Q: What does ML-r²SCAN+rVV10 with HSE06 band edges give for monolayer PtSe2 on PtTe (remark: this method failed a lab check)?
A: The n-SBH is 0.84 eV.

Q: What does ML-r2SCAN meta-GGA give for non-crystalline Fe70Co18P12 (remark: a learned potential made the glass)?
A: The mass density (ρ) is 7.53 g/cm^3.

Q: What does an ML model of the study of adsorption in HSE06 (starting from r²SCAN's structures) give for an orthorhombic NaOH(001) slab (Cmcm)?
A: The OH adsorption energy (HSE06) is 2.02 eV.

Q: What does ML-r²SCAN with HSE06 band edges give for VNi2Ga/6H-SiC(000-1) (remark: this method failed a lab check)?
A: The n-SBH is 1.06 eV.